{"formula": "rhombohedral CaYHf3N5", "sg": "R3m, #160", "case": "neutral vacant N site (Va_{N})", "xc": "ML-r²SCAN", "change of the net moment by a vacancy [μB]": 0.000}